Approximate values from a learned model for known or invented materials (not calculations):

crystal & functional & remark & predicted Tauc gap [eV] \\
\hline
amorphous Si68Al32 oxynitride with 33% N & ML-r²SCAN with HSE06's shift & a learned potential made the glass; this method failed a lab check & 5.5 \\
melt-quenched amorphous Lu$_{2}$O$_{3}$/Ta$_{2}$O$_{5}$/La$_{2}$O$_{3}$-doped HfO$_{2}$ (12.8 mol% Lu$_{2}$O$_{3}$, 5.5 mol% Ta$_{2}$O$_{5}$ and 3.7 mol% La$_{2}$O$_{3}$) & ML-r²SCAN with HSE06's shift & a learned potential made the glass; this method failed a lab check & 5.2 \\